formula	functional	n-type barrier height [eV]
Cr(110)/LaOBr(001) (matlockite structure)	ML-r2SCAN+rVV10 with HSE06 band edges	1.2
Au(001) on ScN(001) (rock salt structure)	ML-r2SCAN+rVV10 with HSE06 band edges	0.2
In(101) on Pb-ended PbTiO3(100) (tetragonal perovskite structure)	ML-r2SCAN+rVV10 with HSE06 band edges	1.1
Au(111) on SrO(110) (rock salt structure)	ML-r2SCAN+rVV10 with HSE06 band edges	2.5
Na(110)/ZnWO₄(010) (wolframite structure)	ML-r2SCAN+rVV10 with HSE06 band edges	0.2
Ir(111)/BeO(112̄0) (wurtzite structure)	ML-r2SCAN+rVV10 with HSE06 band edges	5.8
Co(0001)/BaO-ended BaTiO₃(001) (cubic perovskite structure)	ML-r2SCAN+rVV10 with HSE06 band edges	1.4
Al(111)/YPO₄(100) (zircon structure)	ML-r2SCAN+rVV10 with HSE06 band edges	2.9
Pt₃Sn(111)/InTaO₄(010) (wolframite structure)	ML-r2SCAN+rVV10 with HSE06 band edges	2.3
Y(0001)/LaScO₃(010) (orthorhombic perovskite structure)	ML-r2SCAN+rVV10 with HSE06 band edges	1.6
Cu(111)/LiTaO₃(101̄0) (lithium niobate structure)	ML-r2SCAN+rVV10 with HSE06 band edges	1.5
Cu(111)/KBr(110) (rock salt structure)	ML-r2SCAN+rVV10 with HSE06 band edges	2.3
Y(0001)/Sn-ended SrSnO₃(010) (orthorhombic perovskite structure)	ML-r2SCAN+rVV10 with HSE06 band edges	-0.1
Co(0001)/Si₂N₂O(110) (sinoite structure)	ML-r2SCAN+rVV10 with HSE06 band edges	4.1
AgMg(110)/BaF₂(111) (fluorite structure)	ML-r2SCAN+rVV10 with HSE06 band edges	2.2
Os(0001) on HfSiO4(100) (zircon structure)	ML-r2SCAN+rVV10 with HSE06 band edges	3.0